| Crystal | Functional | Remark | Conduction band offset (CBO, barrier for electrons) [eV] |
|---|---|---|---|
| 4H-SiC–Lu₀.₆Ge₀.₄O₁.₇ interface | ML-r2SCAN with hybrid band edges, after melting in r2SCAN | this method failed a lab check | 0.20 |
| GaN–Al₀.₉Ti₀.₁O₁.₅₅ interface | ML-r2SCAN with hybrid band edges | a learned potential made the glass; this method failed a lab check | 2.20 |